HfRuY in Pnma, No. 62
functional: ML-r²SCAN
resistivity at 300 K: 80 μΩ cm